Machine-learning estimates, not calculations

formula & functional & remark & W$_{sep}$ [J/m2] \\
\hline
SrWO$_{4}$(001) with a LaZn(110) overlayer & ML-predicted r2SCAN+rVV10 & this method failed a lab check: work of separation & 0.95 \\
VB$_{2}$(10$\bar{1}$1) with a Mo$_{2}$GaC(0001) overlayer & ML-predicted r2SCAN+rVV10 & - & 4.93 \\
BiInO$_{3}$(100) with an As$_{2}$S$_{3}$(010) overlayer & ML-predicted r2SCAN+rVV10 & - & 0.46 \\
AgCoO$_{2}$(0001) with a Bi$_{4}$Se$_{3}$(0001) overlayer & ML-predicted r2SCAN+rVV10 & this method failed a lab check: work of separation & 1.35 \\
Mo(110) on N-ended Ti3AlN(001) (antiperovskite structure) & ML-predicted r2SCAN+rVV10 & this method has passed no lab check, and failed one on pairs that react & 3.8 \\
CoF$_{2}$(100) with a BaCl$_{2}$(100) overlayer & ML-predicted r2SCAN+rVV10 & - & 0.77 \\
HgCdTe$_{2}$(100) [zincblende (110)] with a NdCd(110) overlayer & ML-predicted r2SCAN+rVV10 & this method failed a lab check: work of separation & 1.48 \\
Nb(110) on FeSi-structured CoSi(001) & ML-predicted r2SCAN+rVV10 & this method has passed no lab check, and failed one on pairs that react & 4.34 \\
Pm-3m TaIr3(111) on I4/mmm Y2BiO2(001) & ML-predicted r2SCAN+rVV10 & - & 3.33 \\
P63/mmc Re(0001) on Fm-3m YH2(111) & ML-predicted r2SCAN+rVV10 & - & 2.89 \\
MnPt(001) with a Pt(110) overlayer & ML-predicted r2SCAN+rVV10 & - & 5.19 \\
RbTmS$_{2}$(0001) with a TiIr$_{3}$(110) overlayer & ML-predicted r2SCAN+rVV10 & this method failed a lab check: work of separation & 0.47 \\
VNi$_{3}$(101) with a Ta$_{5}$Si$_{3}$(110) overlayer & ML-predicted r2SCAN+rVV10 & - & 5.33 \\
β-W(100) with a TmAu(110) overlayer & ML-predicted r2SCAN+rVV10 & - & 3.62 \\
InTe(111) with a Cu$_{2}$SnTe$_{3}$(101) overlayer & ML-predicted r2SCAN+rVV10 & - & 0.81 \\
V$_{3}$Ge(110) with an Al(100) overlayer & ML-predicted r2SCAN+rVV10 & - & 4.25 \\
InP(110) with a cubic CsPbBr$_{3}$(110) overlayer & ML-predicted r2SCAN+rVV10 & - & 0.46 \\
CaSO$_{4}$(010) with a ferroelectric orthorhombic ZrO$_{2}$(100) overlayer & ML-predicted r2SCAN+rVV10 & - & 0.81 \\
NbSe$_{2}$(0001) with a Bi(0001) overlayer & ML-predicted r2SCAN+rVV10 & - & 0.51 \\
Fd-3m C(111) on P63mc ZnS(0001)A & ML-predicted r2SCAN+rVV10 & - & 1.58 \\
InS(010) with a PrMg(100) overlayer & ML-predicted r2SCAN+rVV10 & this method failed a lab check: work of separation & 2.89 \\
Fm-3m Ag(100) on Pm-3m FeRh(110) & ML-predicted r2SCAN+rVV10 & - & 2.76 \\
Cu$_{3}$TaSe$_{4}$(110) with an Y$_{3}$Ge$_{4}$(001) overlayer & ML-predicted r2SCAN+rVV10 & this method failed a lab check: work of separation & 1.07 \\
PdSe$_{2}$(001) with a cubic CuI(110) overlayer & ML-predicted r2SCAN+rVV10 & - & 0.22 \\